Estimated by a model fitted to DFT

| formula | symmetry | case | theory | remark | result |
|---|---|---|---|---|---|
| alpha-quartz SiO2 | P3221 | Nb on Si's site next to S on O's site | estimated HSE06 | - | E_bind (Nb_Si[+] + S_O[2+] -> (Nb_Si-S_O)[3+], > 0 is attractive) -0.16 eV |
| hexagonal lanthanum sesquioxide | - | Na_i–Cl_O complex | ML-predicted HSE06 | - | E_bind (Cl_O[−] + Na_i[0] -> (Cl_O-Na_i)[−], > 0 is attractive) 0.35 eV |
| beta-gallium sesquioxide | #12 | Cl_i–Be_Ga complex | ML-estimated HSE06 | shallow levels aren't counted | trap level Et − Ev (+/0) 0.77 eV |
| zinc-blende GaAs | F-43m | interstitial Li next to interstitial Mn | ML-HSE06 | - | E_bind (neutral pair from neutral constituents, > 0 is attractive) 0.22 eV |